Learned estimates of DFT results for materials that may not exist (not simulated directly).

| Compound | Space group | Case | Method | Remark | Trap level E_t − E_v (+/0) [eV] |
|---|---|---|---|---|---|
| As1 S1 Sc3 Se6 | P21 | As-on-Sc antisite | ML-r²SCAN+rVV10 with HSE06 band edges | further charges may be stable | 0.24 |